Please note that all values here are machine-learned estimates of the indicated method's results, not actual calculations or measurements. Some random noise has been added.

For the TiN/Ge(100) heterointerface hosting one aluminum atom in place of a host Ge atom (remark: an idealized interface), we find the ML-DFT (r2SCAN) interfacial dopant segregation energy to be about -0.9 eV.
[ML-DFT (r2SCAN)] The minimum segregation energy (interface minus semiconductor interior, at the most favourable site) for the Mo3Ge/Ge(100) interface with one chlorine atom in an interstitial position (remark: an idealized interface) is -3.5 eV.
The ML-DFT (r2SCAN) result for the bulk-to-interface segregation energy of copper at an interstitial site at the Sb/Ge(110) interface (remark: an idealized interface) is -1.64 eV.
The ML-DFT (r2SCAN) data give the segregation energy (energy change on moving the dopant from inside the semiconductor to its most stable interface site) for an interstitial sulfur atom placed at the NiSi2-on-Ge(111) interface (remark: an idealized interface) as -0.6 eV.
For the segregation energy (negative when the best interface site is more stable than a site inside the semiconductor) for an extra fluorine atom between lattice sites at the interface between Hf5Ge3 and Si(111) (remark: an idealized interface), the ML-DFT (r2SCAN) value is -2.4 eV.
For the C_i defect in the interfacial region of Zn/Si(111) (remark: an idealized interface), the solute segregation energy (energy with the dopant at its preferred interface site less that with it in the semiconductor) at the ML-DFT (r2SCAN) level of theory is about -1.3 eV.
Within ML-DFT (r2SCAN), the energy of segregation (dopant at the optimal interface site minus dopant in the semiconductor) for Sc (hcp) on SiGe(110) with interstitial aluminum at the interface (remark: an idealized interface) comes to -3.0 eV.
Turning to phosphorus substituting for Si in the interfacial region of Sc3In (relaxed from COD 2310365)/Si(110) (remark: an idealized interface), the ML-DFT (r2SCAN) best-site segregation energy (interface minus semiconductor interior) amounts to -1.3 eV.
